Formula; Theory; Work function of the film minus that of the substrate [eV]
NiSi(011)/Mg(0001) interface; ML-r2SCAN+rVV10; 0.92
Li(110)/TiN(100) interface, coincidence cell 2; ML-r2SCAN+rVV10; 0.45
W5Si3(110)/Ru(0001) interface, coincidence cell 3; ML-r2SCAN+rVV10; -0.48
Fm-3m ZrN(100) on Pa-3 PdAs2(100); ML-r2SCAN+rVV10; -2.88
AuSn(0001)/Pd4S(001) interface; ML-r2SCAN+rVV10; -0.23
Ba3SnO(110)/NdSb(100) interface; ML-r2SCAN+rVV10; -2.22
α-W(100)/MoC(10-10) interface; ML-r2SCAN+rVV10; -0.98
Er(0001)/Au(100) interface; ML-r2SCAN+rVV10; -1.71